Formula, Space group, Case, Method, Remark, Result
Sr3Bi2Al2, C2/m, -, ML-r2SCAN, -, ε2 at 1.25 eV excluding the intraband (Drude) term 9.8
CaInF5, P-1, -, ML-r2SCAN + SOC, -, energy separation of the spin-split valence bands 0.00 meV
Te2PdCu6Al3, P2/m, -, ML-r2SCAN, -, ε2 at 1.25 eV excluding the intraband (Drude) term 22.1
Ba2SnAs2, P21/c, "C_{As}, defect formation energy minimized over growth conditions", ML-r2SCAN+rVV10 with HSE06 band edges, further charges may be stable, "defect formation energy ΔHD,q (q = -1, EF = EV) 3.74 eV"